Surrogate-model predictions

film of hexagonal MoSe<sub>2</sub> (0001) on cubic K<sub>2</sub>PdCl<sub>6</sub> (111) by estimated r²SCAN+rVV10 => work of separation 0.3 J/m²